A fitted model's guesses for possibly hypothetical materials.

ML-r2SCAN+rVV10 predicts that Ba5TeO4 in P6 (remark: without LO-TO splitting) has a top zone-centre optical mode of 421 cm⁻¹. an ML model of a dielectric-dependent hybrid+SOC predicts that Ba0.5Pb0.5HfO3/BaSn0.25Ti0.75O3, pseudomorphic on La0.5Bi0.5ScO3(001) (remark: this method failed a lab check) has a CBM of BaSn0.25Ti0.75O3 relative to Ba0.5Pb0.5HfO3 of -1.14 eV.